{"formula": "Cmmm BiTi8O7(010) on top of R-3m Bi2Te3(0001)", "xc": "ML-r2SCAN+rVV10", "remark": "this method failed a lab check", "W_sep [J/m2]": 0.68}